Machine-learning estimates, not calculations

ML-predicted HSE06 predicts that the first-neighbour pair formed by the Cr interstitial and the V_O defect in HfO2 [Pca21] (remark: shallow levels aren't counted) has a +5/+4 charge-state transition energy above the VBM of 1.59 eV.
ML-HSE06 gives the V_In defect adjacent to an extra O atom between lattice sites in InGaZnO4 [P2/m] (an ordered alloy) a fixed-charge binding energy (q = -1) of 2.13 eV.
ML-predicted HSE06 predicts that a nearest-neighbor pair of Zn replacing a Mo atom and Ga on the Mo site in molybdenite (MoS2) [P63/mmc] has an energy lowering upon pairing, Ga_Mo(-2) + Zn_Mo(-1) → Ga_Mo–Zn_Mo(-3) of -0.02 eV.
surrogate HSE06 predicts that the first-neighbour pair formed by substitutional P on the Zr site and a single Ta atom replacing Zr in monoclinic ZrO2 [P21/c] (remark: shallow levels aren't counted) has a transition level above valence band (+3/+2) of 0.22 eV.
surrogate HSE06 gives a complex of a V_As vacancy and an Al interstitial in zinc-blende AlAs a binding energy with the Fermi level at mid-gap of 1.94 eV.
estimated HSE06 predicts that the 1NN complex of the N-on-O substitution with substitutional I on the O site in rutile SnO2 has a neutral-state association energy of 1.2 eV.
ML-estimated HSE06 predicts that substitutional calcium on the silicon sublattice paired with a sodium atom at an interstitial site in alpha-quartz SiO2 has a reaction energy gain for Ca_Si(-2) + Na_i(+1) → Ca_Si–Na_i(-1) of 2.64 eV.
ML-estimated HSE06 gives a Ni interstitial beside interstitial N in bulk 2H-WS2 a fixed-charge binding energy (q = +1) of 0.65 eV.
surrogate HSE06 predicts that a nearest-neighbor pair of a Na atom at an interstitial site and Pd substituting for Si in diamond cubic Si has a charge-neutral pair binding energy of 0.86 eV.
ML-estimated HSE06 gives Mn at a site normally held by In immediately neighbouring the C-on-O substitution in bixbyite In2O3 [Ia-3] a fixed-charge binding energy for C_O(+4) + Mn_In(0) → C_O–Mn_In(+4) of 0.75 eV.
surrogate HSE06 predicts that Sn on Al's site next to interstitial Na in theta-Al2O3 [C2/m] (remark: shallow levels aren't counted) has a transition level above valence band (+2/0) of 4.41 eV.
ML-estimated HSE06 gives a Ti_Ge substitution beside substitutional Si on the Ge sublattice in quartz-type GeO2 (remark: shallow levels aren't counted) a thermodynamic +1/0 level above the valence band of 0.42 eV.
ML-estimated HSE06 gives a nearest-neighbor pair of Hf in place of one Al atom and Fe replacing an Al atom in wurtzite AlN [P63mc] a binding energy (attraction positive) for Fe_Al(-1) + Hf_Al(+1) → Fe_Al–Hf_Al(0) of 0.87 eV.
surrogate r2SCAN predicts that I(S) diffusing via V(S) carrying total charge +1 in zinc-blende ZnS has an energy barrier for diffusion (excluding formation) of 2.71 eV.
ML-HSE06 predicts that Mn on La's site next to Ti on La's site in hexagonal La2O3 (remark: shallow levels aren't counted) has a ε(-2/-3) referenced to the valence band edge of 4.58 eV.
ML-r2SCAN gives diffusing Zr interstitials carrying total charge +2 in TiO2 [P42/mnm] (rutile) a kinetic barrier to long-range diffusion of 1.7 eV.
surrogate HSE06 predicts that a C atom at an interstitial site beside a B atom occupying a Si site in beta-Si3N4 (remark: shallow levels aren't counted) has a charge transition level (-1/-2) below the conduction band minimum of 1.1 eV.
ML-estimated HSE06 predicts that the K-on-Ga substitution directly beside P on the As sublattice in CuAu-I ordered InGaAs2 (an ordered alloy) has a binding energy of the neutral pair of 0.4 eV.
ML-predicted r2SCAN predicts that Pd(i)(+1) in YOF (rhombohedral) has an energy barrier for diffusion (excluding formation) of 1.67 eV.
estimated HSE06 gives S on the C sublattice immediately neighbouring the Mn interstitial in β-SiC an energy gain upon S_C(+2) + Mn_i(0) → S_C–Mn_i(+2) of -0.22 eV.
ML-predicted r2SCAN gives F substituting Ta and migrating via a Ta vacancy in rock-salt TaC a migration barrier of 4.3 eV.
surrogate HSE06 predicts that Mo in place of one Ga atom next to a Zr atom occupying a Ga site in beta-Ga2O3 [C2/m] has a stabilization energy of the pair in Mo_Ga(+1) + Zr_Ga(+1) → Mo_Ga–Zr_Ga(+2) of -0.3 eV.
ML-predicted HSE06 predicts that the interstitial Re atom with charge +2 in litharge-type SnO has a migration enthalpy of 1.3 eV.
surrogate HSE06 gives nitrogen on the germanium site beside boron on the germanium site in SiGe, ordered as zinc blende (the real alloy is random) a binding energy of the pair in charge state -2 of -0.29 eV.